# Approximate values from a learned model (not calculations)

[ML-r2SCAN] (100)-oriented HgSe3 surface (C2): ionization potential = 5.41 eV
[ML-r²SCAN+U and HSE06] MnTe6O13 (R-3): optical permittivity ε_opt = 4.49
[ML-r2SCAN] HfS (P-6m2): orientation-averaged linear expansion coefficient α(300 K) = 7.1 ppm/°C
[ML-HSE06] (01-1)-oriented Sc18H16CdN14O2 surface (P-1), from the bulk band edges: ionization potential = 4.71 eV
[ML-r²SCAN with HSE06 band edges] LaSi/AlN (10-10) stack (remark: this method failed a lab check): Ec − EF at the interface = 2.43 eV
[ML-r²SCAN+rVV10 with HSE06 band edges] As2S3 (P2_1/c), vanadium at the As position (remark: further charges may be stable): (1+/0) level relative to the valence band maximum = 0.65 eV
[ML-r2SCAN] Zn2TiMo4N8 (P2/c): predicted VBM–CBM gap = 0.13 eV
[ML-r2SCAN] Mn5Co (Cmmm), (110) surface: surface energy per unit area = 1.97 J m-2